ML-r²SCAN predicts that the YMg<sub>5</sub>Si (101) surface (P4/nmm, no. 129) has a work function of 3.45 eV. ML-HSE predicts that amorphous Si56Sr37Sc7 oxide (remark: a learned potential made the glass) has a predicted electronic gap counting tail states of 5.49 eV.